Machine-learning estimates, not calculations

ML-estimated HSE06 run on beta-Ga2O3, Hf on the Ga site paired with vanadium in an interstitial position finished: E_b (> 0 is attractive) for Fermi level at the host's own trapped hole's level = -1.17 eV
ML-HSE06 run on sphalerite (ZnS), single Sc atom replacing Zn adjacent to Mo occupying one Zn site finished: E_B (neutral) = 0.67 eV
surrogate HSE06 run on monoclinic ZrO2 (P21/c), B_Zr-S_O pair finished: binding energy for all-neutral constituents = 2.66 eV
ML-predicted HSE06 run on wurtzite AlN, Fe substituting for Al and substitutional Hf on the Al site on neighbouring sites finished: binding energy at E_F = mid-gap = 0.27 eV
ML-HSE06 run on bulk 2H-MoS2, Cl on the S site paired with F replacing a S atom finished: binding energy (Fermi level at the conduction band's bottom) = 0.47 eV
estimated HSE06 run on α-quartz SiO2, Sn substituting for Si adjacent to the Si monovacancy finished: binding energy of the neutral pair = 1.53 eV
estimated HSE06 run on zinc-blende ZnSe (F-43m), Li occupying one Zn site next to a single F interstitial finished: defect-pair binding energy for Li_Zn(-1) + F_i(-1) → Li_Zn–F_i(-2) = -0.2 eV
ML-HSE06 run on silicon, Cr_i-Li_i complex finished: binding energy associated with Cr_i(0) + Li_i(+1) → Cr_i–Li_i(+1) = 0.34 eV
ML-estimated HSE06 run on α-Al2O3, complex of Ge at an Al site and substitutional Li on the Al sublattice finished: binding energy when E_F lies at the valence band's top = -0.21 eV
ML-estimated HSE06 run on orthorhombic Si2N2O, As-on-Si substitution immediately neighbouring a vacancy left by a missing Si atom finished: binding energy of the pair in charge state -3 = 2.49 eV
estimated HSE06 run on zincite (ZnO), nearest-neighbour pair of one C atom in an interstitial position and the Ga_Zn substitutional defect finished: charge-conserving binding energy for Ga_Zn(+1) + C_i(+2) → Ga_Zn–C_i(+3) = -1.18 eV
estimated HSE06 run on monoclinic HfO2, complex of substitutional Na on the Hf sublattice and a P atom occupying an O site finished: binding energy of the 0 complex = 3.49 eV
estimated HSE06 run on Hf0.5Zr0.5O2 in hafnia's polar orthorhombic form, with Hf and Zr in alternate (001) planes, B occupying one Hf site in the first coordination shell of a vacant O site finished: binding energy when E_F lies at mid-gap = 1.75 eV
ML-estimated HSE06 run on β-Si3N4, interstitial Be next to interstitial Li finished: binding energy (positive if they attract) (Be_i(0) + Li_i(+1) → Be_i–Li_i(+1)) = 0.76 eV
ML-predicted HSE06 run on antiferrodistortive SrTiO3, Sr monovacancy paired with Ta substituting for Sr at nearest-neighbour distance finished: complex binding energy for total charge +3 = 0.26 eV
estimated HSE06 run on rutile TiO2, Ca substituting for Ti paired with In substituting for Ti finished: pair binding energy (Ca_Ti(0) + In_Ti(+1) → Ca_Ti–In_Ti(+1)) = 0.38 eV
surrogate HSE06 run on bixbyite In2O3, complex of a Sc_In substitution and interstitial C finished: binding energy for all-neutral constituents = 0.42 eV
ML-HSE06 run on wurtzite GaN (P63mc), complex of As at a N site and Hf substituting for Ga finished: binding energy of the +2 complex = -0.53 eV
ML-predicted HSE06 run on hafnon, HfSiO4, C on the O site paired with Ta replacing a Si atom finished: complex binding energy for total charge +1 = 0.73 eV
surrogate HSE06 run on α-BeO, Ge at a site normally held by Be immediately neighbouring substitutional Y on the Be site finished: fixed-charge binding energy (q = -1) = 2.19 eV
ML-estimated HSE06 run on zinc-blende GaAs, interstitial H atom directly beside O at an interstitial site finished: energy released by the reaction H_i(-1) + O_i(0) → H_i–O_i(-1) = 0.28 eV
surrogate HSE06 run on cubic InP (F-43m), Se_P substitutional defect adjacent to W occupying one In site finished: binding energy (positive if they attract) (Se_P(+1) + W_In(0) → Se_P–W_In(+1)) = 0.34 eV
ML-predicted HSE06 run on h-BN (P63/mmc), Cd at a B site paired with a P atom occupying a B site finished: binding energy, neutral complex from neutral partners = 3 eV
estimated HSE06 run on 4H-SiC, Pt_Si-S_C complex finished: energy lowering upon pairing, Pt_Si(-2) + S_C(0) → Pt_Si–S_C(-2) = 2.71 eV